# Output of a DFT surrogate for real and hypothetical materials (not calculations)

[ML-r²SCAN] CeRb2O3 (#12): shear modulus = 29.2 GPa
[ML-r²SCAN] Ag8Si (#139): plasma frequency = 6.35 eV
[ML-r²SCAN] Cu3FeTi2 (#22): estimated band gap = 0.00 eV
[ML-r2SCAN+U+rVV10] NiGeF4 (C2/c): bulk modulus = 38.5 GPa